Estimated by a model fitted to DFT

Task: estimate the estimated r2SCAN+rVV10 result for Pm-3m NbIr3(100) on Fm-3m LaBi(100).
Answer: work of separation 2.7 J/m²

Task: estimate the estimated r2SCAN+rVV10 result for monoclinic zinc metavanadate (001) with a trigonal hafnium disulfide (0001) overlayer.
Answer: work of separation 0.3 J/m²

Task: estimate the estimated r2SCAN+rVV10 result for Cmcm YGe(001) on P63/mmc LiO(0001) (remark: this method failed a lab check: work of separation).
Answer: work of separation 4.7 J/m²

Task: estimate the estimated r2SCAN+rVV10 result for CsCl-type PrMg(100) with a cubic iridium(111) overlayer.
Answer: work of separation 4.2 J/m²

Q: What does estimated r2SCAN+rVV10 give for hexagonal magnesium(0001) with a 3C-Ag(100) overlayer?
A: The work of separation is 1.9 J/m².

Q: What does estimated r2SCAN+rVV10 give for P6/mmm LaCu2(10-11) on Fm-3m LiBr(100) (remark: this method failed a lab check: work of separation)?
A: The work of separation is 0.4 J/m².

Task: estimate the estimated r2SCAN+rVV10 result for anticotunnite cesium sulfide (001) with a tetragonal CuAu(101) overlayer (remark: this method failed a lab check: work of separation).
Answer: work of separation 0.7 J/m²

Q: What does estimated r2SCAN+rVV10 give for hexagonal zinc(10-10) with a tetragonal cobalt distannide (101) overlayer?
A: The work of separation is 1.3 J/m².

Q: What does estimated r2SCAN+rVV10 give for F-43m LiAlSi(110) on Fd-3m Ge(100)?
A: The work of separation is 1.7 J/m².

Task: estimate the estimated r2SCAN+rVV10 result for Pnma ZrGe(001) on P63/mmc Nb2AlC(0001).
Answer: work of separation 3.9 J/m²

Task: estimate the estimated r2SCAN+rVV10 result for body-centered cubic radium(110) with an orthorhombic chrome carbide (001) overlayer.
Answer: work of separation 1.6 J/m²

Q: What does estimated r2SCAN+rVV10 give for hexagonal perovskite Ba<sub>5</sub>Ta<sub>4</sub>O<sub>15</sub>(0001) with a face-centered cubic palladium(111) overlayer (remark: this method failed a lab check: work of separation)?
A: The work of separation is 0.9 J/m².

Q: What does estimated r2SCAN+rVV10 give for trigonal MgBe<sub>2</sub>N<sub>2</sub>(10-11) with a trigonal Co<sub>2</sub>AlSi<sub>2</sub>(01-11) overlayer (remark: this method failed a lab check: work of separation)?
A: The work of separation is 0.9 J/m².

Task: estimate the estimated r2SCAN+rVV10 result for antifluorite sodium oxide (111) with an ε-Ni<sub>3</sub>N(0001) overlayer (remark: this method failed a lab check: work of separation).
Answer: work of separation 0.8 J/m²

Task: estimate the estimated r2SCAN+rVV10 result for CuAu-I-type platinum manganese (101) with a tetragonal CoPt(100) overlayer.
Answer: work of separation 4 J/m²

Q: What does estimated r2SCAN+rVV10 give for layered perovskite Ca<sub>3</sub>Ti<sub>2</sub>O<sub>7</sub>(100) with a monoclinic Hf<sub>2</sub>Te(001) overlayer (remark: this method failed a lab check: work of separation)?
A: The work of separation is 1.2 J/m².

Q: What does estimated r2SCAN+rVV10 give for hexagonal tungsten carbide (10-11) with a body-centered cubic sodium(111) overlayer?
A: The work of separation is 1.3 J/m².

Task: estimate the estimated r2SCAN+rVV10 result for NaCl-type thorium monophosphide (100) with a body-centered cubic potassium(110) overlayer.
Answer: work of separation 0.5 J/m²

Q: What does estimated r2SCAN+rVV10 give for cubic cadmium sulfide (111)A with a hexagonal tantalum diboride (0001) overlayer (remark: this method failed a lab check: work of separation)?
A: The work of separation is 2.4 J/m².

Task: estimate the estimated r2SCAN+rVV10 result for cementite-type Cr<sub>3</sub>C(001) with a face-centered cubic platinum(111) overlayer.
Answer: work of separation 5.8 J/m²

Task: estimate the estimated r2SCAN+rVV10 result for body-centered cubic tungsten(111) with a trigonal Sb<sub>2</sub>Te(0001) overlayer.
Answer: work of separation 3 J/m²

Q: What does estimated r2SCAN+rVV10 give for face-centered cubic platinum(111) with a tantalum nitride (11-20) [P-6m2] overlayer?
A: The work of separation is 4.3 J/m².

Task: estimate the estimated r2SCAN+rVV10 result for P4/mmm NbIr(101) on Pbam PbZrO3(011) (remark: this method failed a lab check: work of separation).
Answer: work of separation 2.2 J/m²

Q: What does estimated r2SCAN+rVV10 give for Fd-3m Bi2Ir2O7(110) on Fm-3m Fe3Al(110)?
A: The work of separation is 3.7 J/m².